A fitted model's guesses (not first-principles results).

- NaY3N3 [P4/mmm]: ML-DFT (PBEsol) ΔE_f -1.37 eV atom⁻¹
- LiTi6Te8AtRh8 [Pc]: ML-r2SCAN+rVV10 ΔE_f -0.78 eV atom⁻¹
- MoNF3 [P-1]: ML-r2SCAN+rVV10 ΔE_f -2.07 eV atom⁻¹
- Mg2RuGa3 [R-3m]: ML-DFT (r2SCAN) ΔE_f -0.31 eV atom⁻¹